Estimates for ideal, clean interfaces

ML-estimated r2SCAN+rVV10 run on film of Pt2Si3 (0001) [P6_3/mmc] on Ti3B4 (001) [Immm] finished: work of separation = 3.6 J/m²